Neural-network predictions for materials that may not exist (not simulated directly):

With ML-DFT-HSE06, we obtain for the (001) face of orthorhombic LiMg4RhF12 (Cmm2) (from the bulk band edges) an ionization potential of 8.79 eV. Calculations on the (10-1) face of triclinic Ca2Nb2O7 (P-1) (from the bulk band edges) with ML-DFT-HSE06 yield an ionization potential of 7.91 eV.